Mg5SiSb2 (I-4m2), Sb vacancy by ML-DD-RSH-CAM (remark: further charges may be stable) => transition level above valence band (0/-1) 1.0 eV
Sr3Ga2Pb3O12 (Ia-3d), V_{O} by ML-DD-RSH-CAM (remark: further charges may be stable) => transition level above valence band (0/-1) 3.6 eV